- Ag3TaTe4 in P-43m, palladium dopant on a tantalum site (Pd_Ta): ML-r²SCAN+rVV10 with HSE06 band edges (remark: further charges may be stable) donor level (+/0) above E_v 0.20 eV
- two-layer Sb2AsS2: ML-r²SCAN+rVV10 (remark: this method failed a lab check) interlayer separation energy 0.388 J/m2
- Y6Ni2Zn in Immm: ML-r²SCAN estimated band gap 0.00 eV
- amorphous Si11As14Te35S40: an ML model of a learned potential dens. 3.76 g/cm^3
- La4O4S3 in Amm2, neutral missing oxygen atom (v_O), O-rich: ML-r²SCAN E_form 6.77 eV
- SrNiBSe3 in P63/m: ML-HSE ε_inf 6.10
- amorphous SiO2/HfO2 with a mixed-oxide dipole layer (50% B, 50% Mg): ML-r²SCAN (remark: a learned potential made the glass; this method failed a lab check; the HfO2 is largely crystalline) ΔV_th -0.281 V
- InBiO4 in C2/c, (010) surface, from the bulk band edges: ML-HSE ionization energy 8.90 eV
- SrY2ZnBiO6 in P-3m1: ML-HSE estimated band gap 0.00 eV
- MgTe0.8125Se0.1875/Ga0.625In0.375As heterostructure (substrate: Al0.375Ga0.625Sb(001)): ML-HSE06+SOC (remark: this method failed a lab check) valence band discontinuity ΔE_v (positive if higher in MgSe0.1875Te0.8125) -0.98 eV
- Be2Al35Cu8W14 in P4/mmm: ML-r²SCAN estimated band gap 0.00 eV
- Ag2Al2Se3Te in C2, missing selenium atom (v_Se), in the growth that favours it most: ML-r²SCAN with HSE06 band edges (remark: further charges may be stable) formation energy ΔE_f with the Fermi level at the center of the bandgap 1.97 eV
- Ga0.625In0.375As/AlAs heterostructure (substrate: GaP(001)): ML-HSE06+SOC (remark: this method failed a lab check) conduction band discontinuity ΔE_c (positive if higher in AlAs) -0.01 eV
- MgIr2/InAs(110) stack: ML-r²SCAN with HSE06 band edges (remark: this method failed a lab check) barrier height Φ_Bn -0.49 eV
- Ba9As6Pb3O2 in P4/nmm: ML-r²SCAN+rVV10 rigidity modulus 20.5 GPa
- Zr2P in Cmmm: ML-r²SCAN plasma frequency 3.08 eV